Approximate values from a learned model for real and hypothetical materials (not first-principles results):

| Compound | Symmetry | Case | Theory | Remark | Result |
|---|---|---|---|---|---|
| scandium tin telluride Sc2SnTe4 | C2/m | (110) surface | ML-r2SCAN+rVV10 | - | ionization potential 4.90 eV |
| CaRu2Al10 intermetallic | Cmcm | - | ML-r²SCAN | - | shear modulus 75 GPa |
| Rh2PdAl3 intermetallic | P4/mmm | - | ML-r²SCAN | - | plasma frequency 5.20 eV |
| amorphous Ge15Te77S8 (at.%) | - | - | ML-r2SCAN+rVV10 | a learned potential made the glass | Young's modulus 19.1 GPa |
| Bi (0001)/Bi2O3 (−101) interface | - | - | ML-r2SCAN+rVV10 with HSE06 band edges | - | electron barrier 1.67 eV |
| Ba0.5Pb0.5TiO3/K0.5Na0.5Ta0.5Sb0.5O3 on NdGaSe3(001) | - | - | an ML model of a dielectric-dependent hybrid + SOC | this method failed a lab check | electron barrier from the first layer into the second 1.35 eV |
| BiGaO3/AgNbO3 interface, pseudomorphic on AgNbO3(001) | - | - | an ML model of a dielectric-dependent hybrid + SOC | this method failed a lab check | hole barrier from the first layer into the second 0.01 eV |
| SrPtSc intermetallic | P-6m2 | (21-30) surface | ML-r²SCAN | - | work function 2.68 eV |
| platinum telluride PtTe5 | Cmmm | platinum–tellurium anti-site defect pair, charge: 0 | ML-r²SCAN | - | energy to exchange two nearby atoms 1.33 eV |
| Ca3BN3 | P4/mmm | neutral N vacancy, N-rich | ML-r²SCAN | - | formation energy 2.92 eV |
| Be (0001)/BaF2 (111) interface | - | - | ML-r2SCAN+rVV10 with HSE06 band edges | - | electron barrier 3.41 eV |
| CdIn2GeN4 | I-42m | (102) surface | ML-r²SCAN | - | ionization potential 5.33 eV |
| AgYP2S6 | C2 | (001) surface, from the bulk band edges | ML-r2SCAN+rVV10 | - | ionization potential 6.15 eV |
| Hf3W2Tc4Zn | R3m | - | ML-r²SCAN | - | plasma frequency 3.31 eV |
| ScIn2GaTe4 | P42/n | - | ML-r2SCAN+rVV10 | - | shear modulus 13.7 GPa |
| calcium molybdenum oxide Ca3MoO6 | C2/c | calculated at 300 K | ML-r²SCAN | - | isotopically pure lattice thermal conductivity 3.23 W/(m K) |